Estimates from a network trained on simulations for known or invented materials (not simulated directly).

Calculations on a Eu-for-In substitution in In6PtGe2O9 [Fm-3m] (in the growth limit that most favours this defect) with ML-r²SCAN with HSE06 band edges (remark: further charges may be stable) yield a defect formation energy at mid-gap of 1.38 eV.
Calculations on interstitial Ge in Hg2Ge3Te8As3 [Pm] (in the growth that favours it most) with ML-r²SCAN+rVV10 with HSE06 band edges (remark: further charges may be stable) yield a defect formation energy at mid-gap of 1.27 eV.
Calculations on a Ca self-interstitial in Gd2CaO4 [P-4m2] (in the growth limit that most favours this defect) with ML-r²SCAN with HSE06 band edges (remark: further charges may be stable) yield a defect formation energy at mid-gap of -0.20 eV.
Calculations on a Mg vacancy in AlMg2LiSe4 [I-42m] (in the growth limit that most favours this defect) with ML-r²SCAN+rVV10 with HSE06 band edges (remark: further charges may be stable) yield a defect formation energy at mid-gap of 1.47 eV.
With ML-r²SCAN with HSE06 band edges, we obtain for Li on Sr's site in SrLa2O4 [Pnma] (in the growth that favours it most) (remark: further charges may be stable) a defect formation energy at mid-gap of 0.39 eV.
With ML-r²SCAN with HSE06 band edges, we obtain for a Ga-for-Sn substitution in ditin(II) oxide sulfate [P-42_1c] (in the growth limit that most favours this defect) (remark: further charges may be stable) a defect formation energy at mid-gap of 1.45 eV.
With ML-r²SCAN+rVV10 with HSE06 band edges, we obtain for a N-for-S substitution in ordered Hg0.5Cd0.5S [P-4m2] (in the growth limit that most favours this defect) (remark: further charges may be stable) a defect formation energy at mid-gap of 4.10 eV.
With ML-r²SCAN with HSE06 band edges, we obtain for an interstitial Be atom in GaZnAgSe3 [Cm] (in the growth limit that most favours this defect) (remark: further charges may be stable) a defect formation energy at mid-gap of 2.32 eV.
With ML-r²SCAN with HSE06 band edges, we obtain for a Be-for-B substitution in trimagnesium diborate [Pnnm] (in the growth limit that most favours this defect) (remark: further charges may be stable) a defect formation energy at mid-gap of 0.24 eV.
Calculations on a Pb-for-Si substitution in ordered Sn0.5Si0.5O2 [I4_1md] with an ML model of the study of a defect (r²SCAN, against HSE06's band edges) (remark: further charges may be stable) yield a formation energy of the defect with the Fermi level at mid-gap, under growth conditions that favour it of 1.37 eV.
With ML-r²SCAN+rVV10 with HSE06 band edges, we obtain for Ti on Mg's site in Mg3CdTe4 [P-4m2] (in the growth that favours it most) (remark: further charges may be stable) a defect formation energy at mid-gap of 1.12 eV.
With an ML model of the study of a defect (r²SCAN, against HSE06's band edges), we obtain for C on Si's site in BeZnSi2As4 [I-4] (remark: further charges may be stable) a formation energy of the defect with the Fermi level at mid-gap, under growth conditions that favour it of 2.14 eV.
With ML-r²SCAN with HSE06 band edges, we obtain for Li on Ca's site in CaNiF6 [R-3m] (in the growth that favours it most) (remark: further charges may be stable) a defect formation energy at mid-gap of 1.95 eV.
With ML-r²SCAN with HSE06 band edges, we obtain for an Ag vacancy in AgBaTe2 [C2/c] (in the growth limit that most favours this defect) (remark: further charges may be stable) a defect formation energy at mid-gap of 0.20 eV.
Calculations on an interstitial H atom in Sr3BO3As [P6_3/mmc] (in the growth limit that most favours this defect) with ML-r²SCAN with HSE06 band edges (remark: further charges may be stable) yield a defect formation energy at mid-gap of 1.37 eV.
Calculations on S on O's site in BaAl4O7 [Pnma] (in the growth that favours it most) with ML-r²SCAN with HSE06 band edges (remark: further charges may be stable) yield a defect formation energy at mid-gap of 1.10 eV.